These calculated values have been blurred a little, so none is exact

approximate hybrid DFT (HSE06) predicts that O on C's site next to a vacancy of C in 3C-SiC (F-43m) has a (+1/0) charge transition level above the VBM of 2.04 eV.
approximate hybrid DFT (HSE06) gives a complex of a Sr substitutional on Hf and a Sr substitutional on Hf in polar orthorhombic HfO2 (Pca21, no. 29) a (0/-1) charge transition level above the VBM of 0.29 eV.
approximate hybrid DFT (HSE06) gives a complex of a vacant O site and a B substitutional on Si in hafnon (HfSiO4) (remark: B_Si–v_O(-4) has rearranged away from the named sites; some electrons of B_Si–v_O(-4) may be the host's own; B_Si–v_O(-4) may not be converged; B_Si–v_O(-5) has rearranged away from the named sites; some electrons of B_Si–v_O(-5) may be the host's own; B_Si–v_O(-5) may not be converged) a (-4/-5) charge transition level above the VBM of 6.55 eV.
approximate hybrid DFT (HSE06) predicts that a complex of a Si substitutional on Al and a Cl substitutional on O in α-Al2O3 (R-3c, no. 167) has a (0/-1) charge transition level above the VBM of 7.71 eV.
approximate hybrid DFT (HSE06) gives interstitial H in baddeleyite (ZrO2) a (+1/-1) charge transition level above the VBM of 4.18 eV.
approximate hybrid DFT (HSE06) gives a complex of a vacant N site and an O substitutional on N in zinc blende BN (remark: O_N–v_N(-2) can rearrange into a lower defect; O_N–v_N(-2) has rearranged away from the named sites; O_N–v_N can rearrange into a lower defect; at or just beyond a band edge in HSE06) a (0/-2) charge transition level above the VBM of 6.39 eV.
approximate hybrid DFT (HSE06) gives a Ca substitutional on Al in 2H-AlN a (+1/0) charge transition level above the VBM of 0.32 eV.